Learned estimates of DFT results for possibly hypothetical materials (not first-principles results)

Within ML-r2SCAN, amorphous Si70P17Zr13 oxide (remark: a learned potential made the glass) is found to have a static relative permittivity of 4.9. melt-quenched amorphous ZrO2–HfO2–Ta2O5–La2O3 (45.6 mol% ZrO2, 37.4 mol% HfO2, 11.7 mol% Ta2O5, 5.3 mol% La2O3) was studied in ML-r2SCAN (remark: a learned potential made the glass), where its static relative permittivity equals 21. Within ML-r2SCAN, melt-quenched amorphous La2O3–Al2O3–Ta2O5 (38 mol% La2O3, 38 mol% Al2O3, 24 mol% Ta2O5) (remark: a learned potential made the glass) is found to have a static relative permittivity of 17. melt-quenched amorphous Si0.59Hf0.17B0.13Zr0.11O1.05N0.59 was studied in ML-r2SCAN (remark: a learned potential made the glass), where its static relative permittivity equals 9.